# Output of a DFT surrogate for materials that may not exist

compound	space group	method	sub-gap reflectivity R
Ba2NiAlN3 (barium nickel aluminum nitride)	P21/c	ML-DFT-HSE06	0.175
Fr1 O3 Rb1 Se1	Pccm	ML-DFT-HSE06	0.0575
CaSi2O5	P-1	ML-DFT-r2SCAN	0.074
Sr2PaN3 (strontium protactinium nitride)	C2/m	ML-DFT-HSE06	0.181